These calculated values have been blurred a little, so none is exact

Formula, Space group, System, Theory, Remark, Result
monoclinic HfO2, -, Si-Ba pair (Si_{Hf}–Ba_{Hf}), approximate HSE06 hybrid DFT, the host may rearrange around Ba_Hf–Si_Hf(+1); a lower state of Ba_Hf–Si_Hf(+1) may be missing; the host may rearrange around Ba_Hf–Si_Hf(0), (1+/0) thermodynamic transition level above the valence band edge 1.35 eV
zinc-blende Si0.5Ge0.5, -, "O-vacancy pair (O_{i}–V_{Ge}), alloy in an ordered configuration", approximate HSE06 hybrid DFT, v_Ge–O_i can rearrange into a lower defect; v_Ge(0) can rearrange into a lower defect, Eb (> 0 is attractive) for V_{Ge}× + O_{i}× ⇌ (V_{Ge}-O_{i})× 2.43 eV
alpha-SnO, P4/nmm, F on O's site next to Ga on Sn's site, approximate HSE06 hybrid DFT, -, Eb (> 0 is attractive) for F_{O}• + Ga_{Sn}′ ⇌ (F_{O}-Ga_{Sn})× 0.38 eV
monoclinic Ga2O3, -, Fe-Cl pair (Fe_{Ga}–Cl_{O}), approximate HSE06 hybrid DFT, -, Eb (> 0 is attractive) for neutral pair from neutral constituents 1.32 eV